Estimates, from a fitted model

Each compound, then its ML-estimated effective electron mass [free electron masses]
Cd₁.₁₅In₁.₇Sn₀.₁₅OTe₃, 0.153
Ba₅Sn₂As₆, 0.327
Cd1.45In1.1Na0.027Sn0.423O4, 0.201
Ag₃SbRu₃O₉, 1.51
Li₁.₇Na₀.₃O, 0.55
Cs₀.₀₂ScRb₀.₉₈As₂O₇, 0.64
Rb₀.₄Na₀.₆CdI₃, 0.411
AlGaSb2, 0.102
Yb2BeS4, 4.04
Zn₂.₇Mg₀.₃N₂ [Ia3̄, cubic], 0.104
BeSnP₂, 0.372
Rb₆HoB₃O₉, 0.56
Cd₀.₃₄Hg₀.₆₆Te, 0.0314
TlNaTe₂, 0.235
Zn₀.₉₃Cd₀.₀₇Se, 0.140
Pb₂C₃Cl₁₃, 2.11